Estimated by a model fitted to DFT

Pm-3n Mo3Si(110) on Pmc21 ScAlN2(110) [wurtzite (10-10)] was studied in estimated r²SCAN+rVV10 (remark: this method failed a lab check: work of separation), where its work of separation equals 2.9 J/m².
Within estimated r²SCAN+rVV10, Fm-3m Cu(111) on Cmcm SrSn(001) is found to have a work of separation of 1.7 J/m².
Pbam Ru5Si3(110) on P-6m2 NbN(10-11) was studied in estimated r²SCAN+rVV10, where its work of separation equals 4.7 J/m².
Within estimated r²SCAN+rVV10, Pnma PtSi(011) on Fm-3m KH(100) (remark: this method failed a lab check: work of separation) is found to have a work of separation of 1 J/m².
P63/mmc PdTe(10-11) on P21 Te2O5(10-1) was studied in estimated r²SCAN+rVV10 (remark: this method failed a lab check: work of separation), where its work of separation equals 0.5 J/m².
Within estimated r²SCAN+rVV10, Fd-3m YPt2(111) on Pm-3m NdCd(100) is found to have a work of separation of 3.5 J/m².
Pm-3m Ni3Ge(100) on Pnma IrSi(011) was studied in estimated r²SCAN+rVV10, where its work of separation equals 4.3 J/m².
Within estimated r²SCAN+rVV10, Pm-3m VTc(110) on Pbcn V2C(110) is found to have a work of separation of 5.1 J/m².
I4/mmm Ba2ZnN2(110) on P63/mmc SrIn2P2(0001) was studied in estimated r²SCAN+rVV10, where its work of separation equals 1.4 J/m².
F-43m GaN(110) on P3121 BeF2(10-11) was studied in estimated r²SCAN+rVV10, where its work of separation equals 1 J/m².
Within estimated r²SCAN+rVV10, Pnma Co2Si(100) on I4/mmm NbPd3(001) is found to have a work of separation of 5.1 J/m².
Cmcm ZrSi(001) on P63/mmc AgCoO2(0001) was studied in estimated r²SCAN+rVV10 (remark: this method failed a lab check: work of separation), where its work of separation equals 2.3 J/m².
Fm-3m CoSi2(110) on Pm-3m VRh3(111) was studied in estimated r²SCAN+rVV10, where its work of separation equals 4.6 J/m².
La(001)/MnP-type PtSi(210) was studied in estimated r²SCAN+rVV10 (remark: this method has passed no lab check, and failed one on pairs that react), where its work of separation equals 3.2 J/m².
Within estimated r²SCAN+rVV10, Fm-3m LaH2(111) on Pmn21 AgCd2GaS4(100) (remark: this method failed a lab check: work of separation) is found to have a work of separation of 1.6 J/m².
Within estimated r²SCAN+rVV10, I-4 Ni3P(110) on Fm-3m YP(100) is found to have a work of separation of 1.9 J/m².